ML estimates for real and hypothetical materials (not calculations).

With ML-r2SCAN, we obtain for the (001) surface of BaLaAg2O4 (P4/mmm) an E_vac − EF of 1.74 eV.

Calculations on the Co (111) [Fm3̄m]/ZnGa₂O₄ (111) [Fd3̄m] interface with ML-r2SCAN+rVV10 (remark: this method failed a lab check) yield a separation work of 2.21 J/m^2.